Surrogate-model predictions

compound  theory  remark  interfacial work of separation [J/m²]
Zr5Ge3 (10-10)/Ca3AsN (100)  ML-predicted r2SCAN+rVV10  this method failed a lab check: work of separation  1.58
NbIr3 (111)/Hf3AlN (001)  ML-predicted r2SCAN+rVV10  -  4.56
Cs (100)/BaZrN2 (001)  ML-predicted r2SCAN+rVV10  this method failed a lab check: work of separation  0.24
Ca (001) coating on MoB2 (01−12) (rhombohedral MoB2 structure)  ML-predicted r2SCAN+rVV10  this method has passed no lab check, and failed one on pairs that react  2.44
Fd-3m HfMo2(100) on P63/mmc Tb(0001)  ML-predicted r2SCAN+rVV10  -  3.78
MgCl2 (0001)/CaCrO4 (100)  ML-predicted r2SCAN+rVV10  -  0.24
TlBr (110)/tetragonal BaTiO3 (110)  ML-predicted r2SCAN+rVV10  -  0.86
Fd-3m LuIr2(100) on Fm-3m ZrB12(100)  ML-predicted r2SCAN+rVV10  -  4.87
HoHg (111)/InTe (110)  ML-predicted r2SCAN+rVV10  -  2.04
F-43m YNiSb(110) on Pmn21 Ag3PS4(100)  ML-predicted r2SCAN+rVV10  -  1.96
NbRh3 (111)/Bi (0001)  ML-predicted r2SCAN+rVV10  -  1.69
GdTaO4 (11-1)/RuSb2 (101)  ML-predicted r2SCAN+rVV10  -  0.59
hexagonal BN (0001)/ZnSiO3 (100)  ML-predicted r2SCAN+rVV10  -  0.57
Pm-3m TbMg(110) on Im-3m Fe(110)  ML-predicted r2SCAN+rVV10  -  3.05
FeAl6 (001)/Cu2CdSiS4 (010)  ML-predicted r2SCAN+rVV10  this method failed a lab check: work of separation  1.26
PbI2 (0001)/TeO2 (110)  ML-predicted r2SCAN+rVV10  -  0.18